This document contains no calculations or measurements, only machine-learned estimates of what each named method would give. Some random noise has been added.

For reference, the surrogate DFT-HSE06 binding energy (positive if they attract) (between neutral defects) for the Pt-S pair (Pt_Si–Sᵢ) in zinc-blende SiGe (F-43m, cubic, ordered arrangement of the alloy atoms) is 0.8 eV.
We report the surrogate DFT-HSE06 binding energy E_b (positive means attraction) for neutral defects for the Co-Cu pair (Co_Ge–Cu_i) in germanium (Ge) as 1.66 eV.
Note that the surrogate DFT-HSE06 sequential binding energy (energy with which the preformed neutral cluster holds one further neutral interstitial) for a single Ag interstitial added to a vacancy with three N on neighbouring lattice sites in diamond cubic Si (Fd-3m) is 3.5 eV.
Q: What is the surrogate DFT-HSE06 complex binding energy (positive if bound) for neutral defects for the S_i-C_Ge associate in diamond-cubic Ge? A: about 0.9 eV.
The short answer is that the surrogate DFT-HSE06 capture energy (drop in energy on adding one neutral interstitial to the neutral cluster) for an extra Ni atom between lattice sites attached to the vacancy-dopant cluster B4V in α-Ge is about 1.77 eV.
The surrogate DFT-HSE06 result for the binding energy for neutral defects (positive means attraction) of the complex formed by a Co atom occupying a Si lattice site and a Ta atom occupying a Ge lattice site in zinc-blende Si0.5Ge0.5 (long-range-ordered alloy) is about 2.2 eV.
We report the surrogate DFT-HSE06 binding energy Eb (positive = bound) for neutral pair from neutral constituents for the nickel-magnesium pair (Ni_{Si}–Mg_{Si}) in zinc-blende SiGe (long-range-ordered alloy) as about 0.2 eV.
